Properties predicted by machine learning for real and hypothetical materials (not first-principles results).

MoTa on amorphous Al2O3 | ML-r²SCAN (remark: a learned potential made the glass) | unrelaxed work of separation 2.7 J m⁻²
Ag₃PdCa₂ (space group Cm, monoclinic) | ML-r²SCAN | ωp 4.6 eV
ZrB₁₂(110) [Fm-3m] deposited on ScPtSb(100) [F-43m] | ML-r2SCAN+rVV10 (remark: this method failed a lab check) | interfacial work of separation 2.4 J m⁻²
BaSrRhCu (space group R3m) | ML-r2SCAN+rVV10 | modulus of rigidity 9 GPa
KTaO₃/Sr₀.₅Pb₀.₅Hf₀.₇₅Ge₀.₂₅O₃ grown on BaSn₀.₅Ti₀.₅O₃(001) | an ML model of a dielectric-dependent hybrid+SOC (remark: this method failed a lab check) | Ev(KTaO₃) - Ev(Sr₀.₅Pb₀.₅Hf₀.₇₅Ge₀.₂₅O₃) -0.8 eV
FrK2H3 (space group Ama2) | ML-r2SCAN+rVV10 | modulus of rigidity 8 GPa
amorphous Zn51Ca36Mg13 oxide | ML-r2SCAN+rVV10 (remark: a learned potential made the glass) | energy of formation ΔEf -2.3 eV per atom
CaLi₂Te₂ (space group P-3m1, trigonal), temperature: 300 | ML-r2SCAN+rVV10 | direction-averaged phonon thermal conductivity of the isotopically pure crystal at 300 K from the Boltzmann transport equation with r2SCAN 6 W m-1 K-1
BiCuP₂S₆(10-2) slab (space group P2₁, monoclinic) | ML-r2SCAN+rVV10 | IP 5.9 eV
WZn₃O₅(001) slab (space group P1, triclinic), from the bulk band edges | ML-HSE06 | IP 5.4 eV
CrSi₂(103) slab (space group I4/mmm, tetragonal) | ML-r2SCAN+rVV10 | E_vac − EF 4.6 eV
amorphous B73N24O3 at 2.220 g/cm³ | ML-r2SCAN+rVV10 (remark: a learned potential made the glass) | E 242 GPa
interface between YH₂ and β-Ga₂O₃(001) | ML-r2SCAN with HSE06 band edges (remark: this method failed a lab check) | n-type barrier height -0.1 eV
Ga7AlSb8 (space group F-43m), Zr on Ga's site | ML-r2SCAN+rVV10 with HSE06 band edges (remark: further charges may be stable) | acceptor ionization energy (0/1−) 0.9 eV
1L MoS₂ contacted by Ta(100) | ML-r2SCAN+rVV10 | unrelaxed work of separation W_sep 3.3 J m⁻²
Ta2Nb4AlPd2Pt3 (space group Pm), (100) surface | ML-r²SCAN | E_vac − EF 4.6 eV
In₃Te₄(0001) slab (space group R-3m, rhombohedral) | ML-r2SCAN+rVV10 | surface energy γ 0.2 J m⁻²
KTa0.75Nb0.25O3/PbZrO3 on Sr0.5Pb0.5ZrO3(001) | an ML model of a dielectric-dependent hybrid+SOC (remark: this method failed a lab check) | Ev(KTa₀.₇₅Nb₀.₂₅O₃) - Ev(PbZrO₃) -0.6 eV
Pd₅SbP (space group P4/mmm, tetragonal) | ML-r²SCAN | bulk modulus B 164 GPa
Ga₂CoTe₄(120) slab (space group I-4, tetragonal), from the bulk band edges | ML-r²SCAN | IP 5.3 eV
CuPbTlGeO₄ (space group P2₁/c, monoclinic) | ML-r2SCAN+U | bulk modulus B 22 GPa
GaNaSiTe₄(001) slab (space group I-4, tetragonal) | ML-r²SCAN | IP 5.4 eV
Bi2MnIrO6 (space group R3) | ML-r2SCAN+U | bulk modulus B 99 GPa
MoGaTe₂ (space group P-1, triclinic) | ML-r²SCAN | bulk modulus B 29 GPa